Surrogate-model predictions

1. niobium(110) (Im3̄m)/thallium(101̄1) (P6₃/mmc): surrogate r²SCAN+rVV10 work of separation 2.04 J/m²
2. LaMg₂(111) (Fd3̄m)/trichromium silicide (111) (Pm3̄n): surrogate r²SCAN+rVV10 work of separation 3.17 J/m²
3. P63/mmc MoTe2(0001) on Fm-3m NaI(110): surrogate r²SCAN+rVV10 work of separation 0.22 J/m²
4. ZrIr₃(111) (Pm3̄m)/niobium pentoxide (100) (C2/c): surrogate r²SCAN+rVV10 (remark: this method failed a lab check: work of separation) work of separation 1.99 J/m²
5. gallium(001) (Cmce)/molybdenum phosphide (0001) (P6̄m2): surrogate r²SCAN+rVV10 work of separation 3.97 J/m²
6. ruthenium dioxide (100) (P4₂/mnm)/HoHg(110) (Pm3̄m): surrogate r²SCAN+rVV10 work of separation 3.98 J/m²
7. strontium peroxide (001) (I4/mmm)/copper vanadium selenide (100) (P4̄3m): surrogate r²SCAN+rVV10 work of separation 0.58 J/m²
8. iron monoboride (001) (Pnma)/calcium dialuminate (100) (C2/c): surrogate r²SCAN+rVV10 (remark: this method failed a lab check: work of separation) work of separation 1.14 J/m²
9. niobium(110) coating on lithium metasilicate (100): surrogate r²SCAN+rVV10 (remark: this method failed a lab check: a work of adhesion's change between two substrates) work of separation 0.74 J/m²
10. Pm-3m CsPbF3(100) on F-43m LiZnN(100): surrogate r²SCAN+rVV10 work of separation 0.97 J/m²
11. calcium(110) (Fm3̄m)/praseodymium(III) oxide (110) (Ia3̄): surrogate r²SCAN+rVV10 (remark: this method failed a lab check: work of separation) work of separation 1.42 J/m²
12. Sb₂TeSe₂(0001) (R3m)/molybdenum ditelluride (0001) (P6₃/mmc): surrogate r²SCAN+rVV10 work of separation 0.27 J/m²